Surrogate-model predictions for real and hypothetical materials (not calculations)

HgSe in P3221, (10-10) surface, from the bulk band edges
functional: ML-HSE06 hybrid DFT
VBM depth below vacuum: 5.90 eV

MgS₅Sc₂Zn(110) surface in Cmc2₁, from the bulk band edges
functional: ML-HSE06 hybrid DFT
VBM depth below vacuum: 6.42 eV

As₃BiO₆S₃Sb₂(331) surface in Fm3̄m, from the bulk band edges
functional: ML-r2SCAN+rVV10
VBM depth below vacuum: 5.51 eV

Be₂Ge₅N₈(001) surface in Pnma, from the bulk band edges
functional: ML-r2SCAN meta-GGA
VBM depth below vacuum: 6.20 eV